Estimated by a model fitted to DFT

low quartz (SiO2), P_Si-Sc_Si complex; surrogate HSE06 (remark: shallow levels aren't counted); transition level above valence band (+1/0) 0.57 eV
diamond (C), first-neighbour pair formed by an extra Fe atom between lattice sites and one P atom in place of a host C atom; surrogate HSE06 (remark: shallow levels aren't counted); +1/0 level below the conduction band minimum 1.95 eV
wurtzite AlN [P63mc], Zn at an Al site next to an extra, interstitial C atom; ML-estimated HSE06; charge-neutral pair binding energy 2.65 eV
o-HfO2 [Pca21], 1NN complex of S occupying one O site with one C atom in place of a host O atom; surrogate HSE06 (remark: shallow levels aren't counted); ε(+8/+6) referenced to the valence band edge 0.84 eV
BN [F-43m], K_i^+1, zinc-blende; ML-estimated r2SCAN; migration energy 1.81 eV
4H-SiC, Hf in place of one C atom next to interstitial Na; estimated HSE06; binding energy (positive if they attract) (Fermi level at the conduction band's bottom) 0.49 eV
GaSb [F-43m], substitutional Ge on the Ga sublattice diffusing with a Ga vacancy [0], zinc-blende; ML-predicted r2SCAN; migration barrier 1.59 eV
YOF, interstitially diffusing Te, q = +2, rhombohedral; ML-r2SCAN; rate-limiting migration barrier 1.59 eV
zinc-blende GaAs, nearest-neighbor pair of O in place of one As atom and a Mn atom occupying a Ga site; ML-HSE06 (remark: shallow levels aren't counted); +1/0 ionization level above the VBM 0.06 eV
cubic GaP, Cu_i defect immediately neighbouring Ge substituting for Ga; surrogate HSE06; energy gain upon Ge_Ga(+1) + Cu_i(+1) → Ge_Ga–Cu_i(+2) -0.32 eV
hafnon, HfSiO4, Co interstitial beside C in place of one Si atom; ML-estimated HSE06 (remark: shallow levels aren't counted); charge transition level (+3/+2) below the conduction band minimum 6.23 eV
beta-Ga2O3 [C2/m], Mo-on-Ga substitution adjacent to the Ga monovacancy; ML-predicted HSE06 (remark: shallow levels aren't counted); transition level above valence band (-1/-2) 2.91 eV
wurtzite ZnO, Sn occupying one Zn site directly beside the Ga_Zn substitutional defect; surrogate HSE06; energy released by the reaction Ga_Zn(+1) + Sn_Zn(+1) + e⁻ → Ga_Zn–Sn_Zn(+1) -0.05 eV
HfZrO4 [Pc], Ba_Zr-W_Hf pair, an ordered alloy; surrogate HSE06 (remark: shallow levels aren't counted); transition level below conduction band (0/-1) 2.11 eV
α-Al2O3, nearest-neighbour pair of the Sn-on-Al substitution and Ti substituting for Al; surrogate HSE06 (remark: shallow levels aren't counted); ε(-1/-2) − E_V 6.77 eV
germanium, gold at a germanium site next to magnesium in place of one germanium atom; estimated HSE06 (remark: shallow levels aren't counted); position of the -1/-2 level above the VBM 0.31 eV